| formula | symmetry | theory | Debye temperature [K] |
|---|---|---|---|
| Fe4GaAl5 | Pmmm | ML-r2SCAN meta-GGA | 519 |
| GaP2 | Cm | ML-r2SCAN meta-GGA | 421 |
| LaTiNi | Pmc2_1 | ML-r2SCAN meta-GGA | 233 |
| SrAg2Bi2 | P4/nmm | ML-r2SCAN+rVV10 | 140 |